Estimates from a network trained on simulations for real and hypothetical materials

zirconium niobium rhodium carbide Zr3Nb2Rh2C3 [R-3m, No. 166] by ML-DFT-r2SCAN -> reflectance at a wavelength of 450 nm 48.9 %
Pt-Pd-Hg compound Pt12Pd3Hg [R-3, No. 148] by ML-DFT-r2SCAN -> reflectance at a wavelength of 450 nm 68.3 %
magnesium osmium silicide Mg3Os5Si2 [Fm-3m, No. 225] by ML-DFT-r2SCAN -> reflectance at a wavelength of 450 nm 40.0 %
RhGaTe4 [I41/amd] by ML-DFT-r2SCAN -> reflectance at a wavelength of 450 nm 49.0 %
Ca-Ag-Pd compound Ca2Ag4Pd5 [Fmmm, No. 69] by ML-DFT-r2SCAN -> reflectance at a wavelength of 450 nm 53.4 %
Hf-Pd-Pt compound Hf4PdPt3 [Pm, No. 6] by ML-DFT-r2SCAN -> reflectance at a wavelength of 450 nm 44.3 %
molybdenum nickel germanide MoNi2Ge3 [Pmc21, No. 26] by ML-DFT-r2SCAN -> reflectance at a wavelength of 450 nm 46.5 %
Ir-In compound Ir2In3 [Cmc21, No. 36] by ML-DFT-r2SCAN -> reflectance at a wavelength of 450 nm 40.6 %
Zr2WAu [P4/mmm] by ML-DFT-r2SCAN -> reflectance at a wavelength of 450 nm 52.1 %
SrTe2GeP [R-3m] by ML-DFT-r2SCAN -> reflectance at a wavelength of 450 nm 37.3 %
Th6Cr2Si9Pd12Au11 [P3m1, No. 156] by ML-DFT-r2SCAN -> reflectance at a wavelength of 450 nm 48.1 %
zirconium cobalt silicide Zr2Co2Si [C2/c, No. 15] by ML-DFT-r2SCAN -> reflectance at a wavelength of 450 nm 51.6 %
Au7ZnLa2Ca4Sr2 [Pm, No. 6] by ML-DFT-r2SCAN -> reflectance at a wavelength of 450 nm 44.8 %
Sr-Zn-In compound Sr2Zn7In [P-4m2, No. 115] by ML-DFT-r2SCAN -> reflectance at a wavelength of 450 nm 57.5 %
Sr-Co-Au compound SrCo5Au7 [Imm2, No. 44] by ML-DFT-r2SCAN -> reflectance at a wavelength of 450 nm 54.1 %
Ni4Co6Ca5As5N5 [P4/mmm, No. 123] by ML-DFT-r2SCAN -> reflectance at a wavelength of 450 nm 38.7 %
Ta-Y-Al-Au compound TaYAlAu [F-43m, No. 216] by ML-DFT-r2SCAN -> reflectance at a wavelength of 450 nm 50.5 %
Sc6As2FSe3 [C2/m, No. 12] by ML-DFT-r2SCAN -> reflectance at a wavelength of 450 nm 26.0 %
lanthanum iridium antimonide LaIrSb [Pnma, No. 62] by ML-DFT-r2SCAN -> reflectance at a wavelength of 450 nm 41.4 %
EuNi2N2 [I4/mmm] by ML-DFT-r2SCAN -> reflectance at a wavelength of 450 nm 36.8 %
Sc4Ni2In5 [P2/m] by ML-DFT-r2SCAN -> reflectance at a wavelength of 450 nm 49.4 %
La-Hf-Sc-Ir compound LaHfScIr2 [I-4m2, No. 119] by ML-DFT-r2SCAN -> reflectance at a wavelength of 450 nm 46.3 %
Ba-Tl compound BaTl3 [Pm-3m, No. 221] by ML-DFT-r2SCAN -> reflectance at a wavelength of 450 nm 65.1 %
Sr-In-Bi compound SrInBi2 [P4/mmm, No. 123] by ML-r2SCAN+rVV10 -> reflectance at a wavelength of 450 nm 70.3 %
Zr-Ta-Pd compound Zr2TaPd5 [Pbam, No. 55] by ML-DFT-r2SCAN -> reflectance at a wavelength of 450 nm 48.3 %
Sc5Zn10Ga6Pt [Cm] by ML-DFT-r2SCAN -> reflectance at a wavelength of 450 nm 54.5 %
Mg-Hf-Rh-Cu compound MgHfRhCu [F-43m, No. 216] by ML-DFT-r2SCAN -> reflectance at a wavelength of 450 nm 41.9 %
Mg-Ni-Ir compound MgNi5Ir6 [Immm, No. 71] by ML-DFT-r2SCAN -> reflectance at a wavelength of 450 nm 68.7 %
Sr2Ag4MgGa3 [P-4m2] by ML-DFT-r2SCAN -> reflectance at a wavelength of 450 nm 66.6 %
iron cobalt silicide FeCo2Si4 [Pnma, No. 62] by ML-DFT-r2SCAN -> reflectance at a wavelength of 450 nm 44.1 %
Sc2Mg3Ir4 [P-3m1] by ML-DFT-r2SCAN -> reflectance at a wavelength of 450 nm 45.8 %
Y-Rh-Cu compound Y2RhCu2 [Immm, No. 71] by ML-DFT-r2SCAN -> reflectance at a wavelength of 450 nm 51.0 %